{"compound": "zirconium disulphide", "space_group": "#166", "system": "Gd incorporated on the Zr sublattice", "method": "ML-r²SCAN+rVV10 with HSE06 band edges", "remark": "further charges may be stable; 4f levels left out", "charge-state transition level (-1/0) referenced to the VBM [eV]": 0.02}
{"compound": "CaB4S7", "space_group": "#31", "system": "Be incorporated on the B sublattice", "method": "ML-r²SCAN with HSE06 band edges", "remark": "further charges may be stable", "charge-state transition level (-1/0) referenced to the VBM [eV]": 0.61}
{"compound": "La3YO6", "space_group": "#60", "system": "Mn incorporated on the Y sublattice", "method": "ML-r²SCAN with HSE06 band edges", "remark": "further charges may be stable", "charge-state transition level (-1/0) referenced to the VBM [eV]": 2.72}
{"compound": "BaMg7Zn8Te16", "space_group": "#13", "system": "Mg vacancy", "method": "ML-r²SCAN+rVV10 with HSE06 band edges", "remark": "further charges may be stable", "charge-state transition level (-1/0) referenced to the VBM [eV]": 0.46}